Predictions of a model fitted to DFT (not simulated directly).

Within ML-r²SCAN+rVV10, a-HfNbZrOx (Hf:Nb:Zr = 58:29:13) (remark: a learned potential made the glass) is found to have a material density of 7.41 g/cm³.

the 4H-SiC(000-1)–Pd2Ge interface was studied in ML-r²SCAN, where its interfacial energy equals 1.54 J m-2.